Estimates for ideal, clean interfaces

{"compound": "film of Ir(100) on Ta3S2(010)", "method": "ML-estimated r²SCAN+rVV10", "interface separation energy [J m⁻²]": 1.8}
{"compound": "film of Hf2Ge(101) on AgGaS2(110)", "method": "ML-estimated r²SCAN+rVV10", "remark": "this method failed a lab check: work of separation", "interface separation energy [J m⁻²]": 2}
{"compound": "film of HfTe5(010) on Ti4O5(101)", "method": "ML-estimated r²SCAN+rVV10", "interface separation energy [J m⁻²]": 1.8}
{"compound": "film of HfMo2(100) on TiIr3(110)", "method": "ML-estimated r²SCAN+rVV10", "interface separation energy [J m⁻²]": 6.1}
{"compound": "C2/m Ni3Sn4(001) on Pnnm In4Se3(010)", "method": "ML-estimated r²SCAN+rVV10", "remark": "this method failed a lab check: work of separation", "interface separation energy [J m⁻²]": 0.7}
{"compound": "F-43m ThNiSn(110) on Fd-3m Ag2MoO4(110)", "method": "ML-estimated r²SCAN+rVV10", "interface separation energy [J m⁻²]": 2.4}
{"compound": "film of ZrC(100) on Ru2Si(001)", "method": "ML-estimated r²SCAN+rVV10", "interface separation energy [J m⁻²]": 3.1}
{"compound": "film of AgLaOS(102) on CsCl(100)", "method": "ML-estimated r²SCAN+rVV10", "interface separation energy [J m⁻²]": 0.5}
{"compound": "film of Re(0001) on Ti3AlN(110)", "method": "ML-estimated r²SCAN+rVV10", "interface separation energy [J m⁻²]": 4.7}
{"compound": "film of MgAu(110) on CuGaSe2(110)", "method": "ML-estimated r²SCAN+rVV10", "remark": "this method failed a lab check: work of separation", "interface separation energy [J m⁻²]": 1}
{"compound": "film of RuO2(110) on Ga4GeO8(001)", "method": "ML-estimated r²SCAN+rVV10", "remark": "this method failed a lab check: work of separation", "interface separation energy [J m⁻²]": 2.4}
{"compound": "I4/mmm TiAl3(001) on Cmcm ZrSi2(001)", "method": "ML-estimated r²SCAN+rVV10", "interface separation energy [J m⁻²]": 3.1}
{"compound": "film of V3B4(001) on ZrRu(100)", "method": "ML-estimated r²SCAN+rVV10", "interface separation energy [J m⁻²]": 5.2}
{"compound": "P63/mmc Os(10-10) on I4/mmm TiH2(112)", "method": "ML-estimated r²SCAN+rVV10", "interface separation energy [J m⁻²]": 3.7}
{"compound": "R-3m Ti5Al2C3(0001) on Pm-3m HoRh(111)", "method": "ML-estimated r²SCAN+rVV10", "interface separation energy [J m⁻²]": 3.8}
{"compound": "film of Al(111) on YbHg(110)", "method": "ML-estimated r²SCAN+rVV10", "interface separation energy [J m⁻²]": 1.9}
{"compound": "NbSi2(0001) with a CuAu(101) overlayer", "method": "ML-estimated r²SCAN+rVV10", "remark": "this method has passed no lab check, and failed one on pairs that react", "work of interfacial separation per unit area [J m⁻²]": 3}
{"compound": "film of TbAs(100) on Ti(10-10)", "method": "ML-estimated r²SCAN+rVV10", "interface separation energy [J m⁻²]": 2.6}
{"compound": "Fm-3m ThGe(100) on P63/mmc Ti(0001)", "method": "ML-estimated r²SCAN+rVV10", "interface separation energy [J m⁻²]": 2.9}
{"compound": "baddeleyite-structured ZrO2(111) with a Fe(110) overlayer", "method": "ML-estimated r²SCAN+rVV10", "remark": "this method failed a lab check: a work of adhesion's change between two substrates", "work of interfacial separation per unit area [J m⁻²]": 1.5}
{"compound": "P-3m1 Ti2O(0001) on P63/mmc Ru2B3(10-11)", "method": "ML-estimated r²SCAN+rVV10", "interface separation energy [J m⁻²]": 5.9}
{"compound": "I4/mmm Mn2Au(103) on P-6m2 WC(10-11)", "method": "ML-estimated r²SCAN+rVV10", "interface separation energy [J m⁻²]": 3.6}
{"compound": "film of V2GaC(0001) on Rh2P(111)", "method": "ML-estimated r²SCAN+rVV10", "interface separation energy [J m⁻²]": 4.2}
{"compound": "film of K2PdCl6(110) on CsCl(110)", "method": "ML-estimated r²SCAN+rVV10", "interface separation energy [J m⁻²]": 0.2}
{"compound": "film of hexagonal NbN(10-10) on FeAl6(100)", "method": "ML-estimated r²SCAN+rVV10", "interface separation energy [J m⁻²]": 2.3}
{"compound": "film of ZrGeTe4(010) on Na2S(110)", "method": "ML-estimated r²SCAN+rVV10", "interface separation energy [J m⁻²]": 0.3}
{"compound": "Fm-3m PtIn2(111) on Fm-3m NiSi2(110)", "method": "ML-estimated r²SCAN+rVV10", "interface separation energy [J m⁻²]": 1.4}
{"compound": "film of Ta4N5(001) on β-W(100)", "method": "ML-estimated r²SCAN+rVV10", "interface separation energy [J m⁻²]": 4.8}
{"compound": "film of Zn(10-10) on GaF3(01-12)", "method": "ML-estimated r²SCAN+rVV10", "remark": "this method failed a lab check: work of separation", "interface separation energy [J m⁻²]": 0.6}
{"compound": "film of ScRh3(111) on As(0001)", "method": "ML-estimated r²SCAN+rVV10", "interface separation energy [J m⁻²]": 2.5}
{"compound": "CaO(110) with a Pd(001) overlayer", "method": "ML-estimated r²SCAN+rVV10", "remark": "this method failed a lab check: a work of adhesion's change between two substrates", "work of interfacial separation per unit area [J m⁻²]": 1.7}
{"compound": "film of fcc Co(111) on PtSe2(0001)", "method": "ML-estimated r²SCAN+rVV10", "interface separation energy [J m⁻²]": 1.7}